ML-r2SCAN+rVV10 shifted to the HSE06 gap predicts that triclinic YI5Cl6 (P-1) has a birefringence at 589 nm of 1.23.